Estimated by a model fitted to DFT

crystal  functional  remark  W_sep [J m-2]
B2 NdZn(100)/hexagonal YGa2(0001)  ML-estimated r2SCAN+rVV10  -  2.42
Fm-3m Pt(111) on Pm-3m SrMg(110)  ML-estimated r2SCAN+rVV10  -  3.48
CsCl-type HoMg(110)/monoclinic Sr2B2O5(001)  ML-estimated r2SCAN+rVV10  this method failed a lab check: work of separation  1.36
Pm-3m VIr3(100) on Pm-3m SrZrO3(100)  ML-estimated r2SCAN+rVV10  this method failed a lab check: work of separation  2.2